Estimated by a model fitted to DFT

Within estimated HSE06, S substituting for O and N on the O sublattice on neighbouring sites in wurtzite ZnO is found to have a binding energy (attraction positive) for N_O(0) + S_O(0) → N_O–S_O(0) of 0.19 eV.
La-site Li with an adjacent La vacancy [-5] in La2O3 (space group P-3m1) (hexagonal) was studied in ML-HSE06, where its migration barrier equals 1.07 eV.
Within estimated r2SCAN, P_int with charge -1 in WSe2 (bulk 2H) is found to have a diffusion barrier of 1.2 eV.
Mn_i in charge state 0 in InGaAs2 (space group P-4m2) (ordered zinc-blende) was studied in surrogate HSE06, where its migration barrier equals 0.35 eV.
F on As's site next to Sr on Al's site in zinc-blende AlAs (space group F-43m) was studied in surrogate HSE06 (remark: shallow levels aren't counted), where its distance of the 0/-1 level below the conduction band equals 0.78 eV.
Sn on Si's site next to Zn on Hf's site in hafnon, HfSiO4 was studied in surrogate HSE06, where its energy released by the reaction Sn_Si(0) + Zn_Hf(-2) → Sn_Si–Zn_Hf(-2) equals 0.36 eV.
Within ML-estimated HSE06, a vacancy left by a missing O atom with Li on the In sublattice as its nearest neighbour in bixbyite In2O3 (space group Ia-3) is found to have a pair binding energy at total charge +2 of 1.07 eV.
Bi_int [+3] in Al2O3 (θ-phase) was studied in ML-predicted HSE06, where its migration energy equals 1.6 eV.
Within ML-predicted HSE06, Cu on Zr's site next to F on O's site in HfZrO4 (space group Pc) (an ordered alloy) is found to have an association energy for Cu_Zr(-1) + F_O(+1) → Cu_Zr–F_O(0) of 0.71 eV.
Within ML-estimated HSE06, the N interstitial paired with N at a site normally held by C at nearest-neighbour distance in diamond is found to have a E_B (neutral) of 4.24 eV.
The Cr interstitial paired with one Ti atom in place of a host Ge atom at nearest-neighbour distance in rutile GeO2 was studied in ML-HSE06 (remark: shallow levels aren't counted), where its +3/+2 thermodynamic level (from VBM) equals 1.3 eV.
Within estimated HSE06, carbon at an oxygen site next to sodium at a hafnium site in monoclinic HfO2 (space group P21/c) is found to have a reaction energy gain for C_O(+2) + Na_Hf(-3) → C_O–Na_Hf(-1) of 2.51 eV.